Estimates, from a fitted model

Columns: ML-estimated band gap [eV]; ML-estimated melting temperature [kelvin]; ML-estimated heat conductivity [W/m·K]; ML-estimated energy of formation [eV atom⁻¹]
CsPb2Cl2.9Br2.1 is 4.10, 737, 0.338, -1.4
Bi0.7La0.3SeI is 1.24, 996, 0.460, -0.8
Sc0.94Lu0.06H3C3O6 is 5.22, 660, 2.16, -1.5
Co2H6O12Se3 is 3.63, 688, 1.65, -1.0
As0.2AgP1.8 (space group P2_1/c) is 1.18, 1004, 0.90, -0.07
Al1.98Sc0.02O3 (space group R-3c) is 8.76, 2259, 25.5, -3.5
Tl2Si0.4Sn0.6S3 (space group Cc) is 1.93, 770, 0.387, -0.52
I6K3La is 3.91, 825, 0.58, -1.7
RbLa0.96Fe0.04F4 is 5.70, 1168, 1.92, -3.9
CaHg2ZnS4 is 2.21, 1184, 0.65, -0.9
Bi0.43Ga1.57Se3 (space group Pnma) is 1.83, 1129, 0.85, -0.63
Eu0.01Y0.99PO4 (space group I4_1/amd) is 8.57, 1944, 10.3, -3.4
GeRb2S6Te is 2.35, 791, 0.74, -0.70
CuGaSe3Zn is 1.85, 1332, 2.86, -0.68
Ag3BrTe is 0.79, 889, 0.274, -0.24
Rb0.99Li0.01TbSe2 is 2.95, 1686, 1.92, -2.0
Zn0.42Mg0.58S is 4.33, 1624, 4.51, -1.4
SbOsS0.2Se0.8 is 0.72, 1614, 5.6, -0.27
KSm0.8Ce0.2SiS4 is 2.75, 1408, 0.99, -1.7
Hf0.9Zr0.1P2Se6 is 1.71, 977, 1.52, -0.60
Cd3Sn2Te8Tl2 is 0.79, 884, 0.458, -0.35
Pd0.95Ni0.05Se2 is 0.55, 984, 9.1, -0.28
Ca0.85Sr0.15Ti2O5 is 3.31, 1847, 2.79, -3.4
BrCl3GeO3 is 3.15, 304, 1.45, -0.62